Formula  Symmetry  Theory  Estimated electronic band gap [eV]
At16LuBi7Cl40  Cm  ML-HSEsol  2.37
KZnGaAs2  Pnma  ML-HSE06  0.84